# Neural-network predictions for real and hypothetical materials (not simulated directly)

formula & method & remark & W$_{sep}$ [J/m^2] \\
\hline
Fm-3m Ni(100) on R3m GeTe(11-20) & ML-r2SCAN+rVV10 & this method failed a lab check & 2.7 \\
orthorhombic barium carbonate (001) on top of α-SrTa$_{2}$O$_{6}$ (100) & ML-r2SCAN+rVV10 & this method failed a lab check & 0.8 \\
Pnma TiSi(001) on P-1 In4Sn3O12(100) & ML-r2SCAN+rVV10 & this method failed a lab check & 2.4 \\
tetragonal Hf$_{3}$Ge$_{2}$ (111) on top of rhombohedral aluminum fluoride (11$\bar{2}$0), fit 3 & ML-r2SCAN+rVV10 & this method failed a lab check & 1.1 \\